Within ML-r2SCAN+rVV10 with HSE06 band edges, Pm-3m Sr3BiN(110) on F-43m AlAs(100) is found to have a valence band step from AlAs to Sr₃BiN of 0.96 eV. Within ML-r2SCAN+rVV10 with HSE06 band edges, Pm-3m SrTiO3(100) on Fd-3m Si(111) is found to have a valence band step from Si to SrTiO₃ of -2.50 eV. Within ML-r2SCAN+rVV10 with HSE06 band edges, BaMg₂Sb₂(0001) [P3̄m1] with a CdCl₂(0001) [R3̄m] overlayer is found to have a valence band step from BaMg₂Sb₂ to CdCl₂ of -4.70 eV. Within ML-r2SCAN+rVV10 with HSE06 band edges, CaTi₂Bi₂(0001) [P3̄m1] with a SrS₂(100) [I4/mcm] overlayer is found to have a valence band step from CaTi₂Bi₂ to SrS₂ of -0.84 eV. CuBSe₂(110) [I4̄2d] with a CdS(110) [F4̄3m] overlayer was studied in ML-r2SCAN+rVV10 with HSE06 band edges, where its valence band step from CuBSe₂ to CdS equals -1.26 eV. Within ML-r2SCAN+rVV10 with HSE06 band edges, ScAlN₂(100) [Pmc2₁] [wurtzite (11-20)] with a NaCl(110) [Fm3̄m] overlayer is found to have a valence band step from ScAlN₂ to NaCl of -3.22 eV. Within ML-r2SCAN+rVV10 with HSE06 band edges, ZnO(112̄0) [P6₃mc] with a MoO₃(100) [Pnma] overlayer is found to have a valence band step from ZnO to MoO₃ of -2.18 eV. Within ML-r2SCAN+rVV10 with HSE06 band edges, I-42d CdSiAs2(110) on R-3 ZnPdF6(01-12) is found to have a valence band step from ZnPdF₆ to CdSiAs₂ of 2.94 eV.